Q: What does ML-r²SCAN with HSE06's shift give for amorphous Ge51Si5As25Te19 (remark: a learned potential made the glass; this method failed a lab check)?
A: The predicted Tauc gap is 0.42 eV.

Task: estimate the ML-r²SCAN with HSE06's shift result for amorphous Fe71Si29 oxynitride with 17% N (remark: a learned potential made the glass; this method failed a lab check).
Answer: predicted Tauc gap 3.82 eV

Q: What does ML-r²SCAN with HSE06's shift give for non-crystalline Ge13S29Te58 (remark: a learned potential made the glass; this method failed a lab check)?
A: The predicted Tauc gap is 0.75 eV.

Q: What does ML-r²SCAN with HSE06's shift give for non-crystalline Zr0.49Bi0.38Hf0.13O1.81 (remark: a learned potential made the glass; this method failed a lab check)?
A: The predicted Tauc gap is 3.76 eV.

Q: What does ML-r²SCAN with HSE06's shift give for non-crystalline Na0.57P0.3Ti0.13OxNy (N/(N+O) = 0.5) (remark: a learned potential made the glass; this method failed a lab check)?
A: The predicted Tauc gap is 3.65 eV.

Task: estimate the ML-r²SCAN with HSE06's shift result for non-crystalline In0.44Ga0.29Mg0.2W0.07O1.505 (remark: a learned potential made the glass; this method failed a lab check).
Answer: predicted Tauc gap 3.14 eV

Q: What does ML-r²SCAN with HSE06's shift give for non-crystalline Zr0.47Hf0.42Si0.11O2 (remark: a learned potential made the glass; this method failed a lab check)?
A: The predicted Tauc gap is 5.28 eV.

Task: estimate the ML-r²SCAN with HSE06's shift result for amorphous Ba24As76 (remark: a learned potential made the glass; this method failed a lab check).
Answer: predicted Tauc gap 1.54 eV

Task: estimate the ML-r²SCAN with HSE06's shift result for non-crystalline Al0.83B0.17OxNy (N/(N+O) = 0.32) (remark: a learned potential made the glass; this method failed a lab check).
Answer: predicted Tauc gap 4.91 eV

Q: What does ML-r²SCAN with HSE06's shift give for non-crystalline Ti0.83Nb0.14Ta0.03O2.085 (remark: a learned potential made the glass; this method failed a lab check)?
A: The predicted Tauc gap is 4.02 eV.

Task: estimate the ML-r²SCAN with HSE06's shift result for non-crystalline Sn0.78Ta0.22O2.11 (remark: a learned potential made the glass; this method failed a lab check).
Answer: predicted Tauc gap 3.12 eV

Task: estimate the ML-r²SCAN with HSE06's shift result for non-crystalline B0.44P0.27Al0.18Na0.11O1.66 (remark: a learned potential made the glass; this method failed a lab check).
Answer: predicted Tauc gap 7.54 eV

Q: What does ML-r²SCAN with HSE06's shift give for amorphous Hf60Ca35Al5 oxynitride with 43% N (remark: a learned potential made the glass; this method failed a lab check)?
A: The predicted Tauc gap is 3.46 eV.

Q: What does ML-r²SCAN with HSE06's shift give for non-crystalline Ag8Ga33S13Se46 (remark: a learned potential made the glass; this method failed a lab check)?
A: The predicted Tauc gap is 1.66 eV.

Task: estimate the ML-r²SCAN with HSE06's shift result for amorphous Ta32Se61P7 (remark: a learned potential made the glass; this method failed a lab check).
Answer: predicted Tauc gap 1.98 eV

Q: What does ML-r²SCAN with HSE06's shift give for non-crystalline Al0.58Si0.21Hf0.21O1.71 (remark: a learned potential made the glass; this method failed a lab check)?
A: The predicted Tauc gap is 6.05 eV.